# Machine-learning estimates for materials that may not exist (not simulated directly)

La5RhSb4 (space group P4/nmm); ML-r2SCAN+rVV10; bulk elastic modulus 62 GPa